formula	space group	method	vibrational free energy F_vib at T = 100 K [meV atom⁻¹]
triclinic Ag2GaFeSe4	P1	ML-r2SCAN	17
HfTa2N	P-4m2	ML-r2SCAN	39
tetragonal CaScSe2F	P4/mmm	ML-r2SCAN	27
Zr4RhP	P4/mcc	ML-r2SCAN	26
cubic Cs2TiBr6 (cesium titanium bromide)	Fm-3m	ML-r2SCAN+rVV10	9
CrPdS4	P2/m	ML-r2SCAN+rVV10	43
tetragonal Sr2FePaO6	I-4	ML-r2SCAN+U	50
cubic Cs2YCuBr6	Fm-3m	ML-r2SCAN+rVV10	5